Estimates, from a fitted model

For each compound: ML-estimated longitudinal sound speed [mm/μs]; ML-estimated formation enthalpy [eV/atom]; ML-estimated highest Raman-active frequency [THz]; ML-estimated compression modulus [GPa]
TbSnAl (P63/mmc): 4.5 -0.64 8.36 69
ZrCoP: 6.9 -1.19 11.8 188
Tm1.9Ca3.1Ge4: 4.6 -0.80 7.31 62
Cr2Zn3P7Au9: 3.7 -0.18 11.3 102
MgTeH4O6: 5.6 -1.47 79.8 59
Ge0.87Mn0.05Sb0.08Te0.97Se0.03: 3.2 -0.20 5.78 35.3
Sr3Cr2(SiO4)3: 7.3 -3.13 28.5 146
LaGaSb2: 3.9 -0.79 5.55 65
Ni4Sn3.7Sb8.3: 4.1 -0.24 6.35 74
Nb2S0.99Se0.01C (P63/mmc, hexagonal): 6.6 -0.91 18.5 212
Cr0.4V0.6: 6.4 -0.03 10.1 192
Al5N3C5: 11 -0.56 33.2 180
Hf3MgN2: 5.3 -1.33 16.4 180
Er5Pd1.98Au0.02In4: 3.7 -0.75 5.61 77
ZrZnCr: 5.1 -0.21 8.36 116
Ba0.92Ni4Sb9.93Sn2.07: 4.2 -0.31 6.61 77
Be2SiH2O5 (Imm2): 7.8 -2.52 83.4 69
F2: 2.5 -0.22 33.2 4.01
Pr2OsO5: 5.2 -2.79 21.2 148
Ti3CrN2: 8 -1.29 18.4 216
CrO: 6.7 -1.94 13.0 150
SmPd2Pb: 3.4 -0.77 4.86 94
Cl3I4PtRb3: 2.2 -1.19 7.62 14.2
IrAlTe3: 3.3 -0.45 9.36 51
Cu2Ga0.1Sn0.9O3: 4.9 -1.16 20.9 109
Dy0.85Er0.15: 3.0 -0.06 3.92 40.6
Er4O9Sr3: 5.4 -3.62 20.1 119
Mg4O19Ta6: 6.3 -3.13 26.4 187
CdInSbSe: 3.6 -0.39 5.81 47.9
KTa: 2.7 0.30 7.22 18.5
ZnSiSb2: 4.5 -0.06 10.6 59
LuZnPO: 5.0 -2.05 14.7 116